sodium disilicate (Na2Si2O5) [P21]
functional: ML-r²SCAN with spin–orbit coupling
VB spin-splitting coefficient α: 0.0446 eV Å

CuPO4 [Cc]
functional: ML-r²SCAN with spin–orbit coupling
VB spin-splitting coefficient α: 0.0763 eV Å

Rb2PoI6 [Fm-3m]
functional: ML-r²SCAN with spin–orbit coupling
VB spin-splitting coefficient α: 0.0000 eV Å

Rb2CdCl3F [Immm]
functional: ML-r²SCAN with spin–orbit coupling
VB spin-splitting coefficient α: 0.0000 eV Å

K3Na2PdF9 [P-3m1]
functional: ML-r²SCAN with spin–orbit coupling
VB spin-splitting coefficient α: 0.0000 eV Å

K4GaCl5 [I4/mmm]
functional: ML-r²SCAN with spin–orbit coupling
VB spin-splitting coefficient α: 0.0000 eV Å

Sr4(LuO3)2(O2) [P-1]
functional: ML-r²SCAN with spin–orbit coupling
VB spin-splitting coefficient α: 0.0000 eV Å

SnSi2Se6 [C2/c]
functional: ML-r²SCAN with spin–orbit coupling
VB spin-splitting coefficient α: 0.0000 eV Å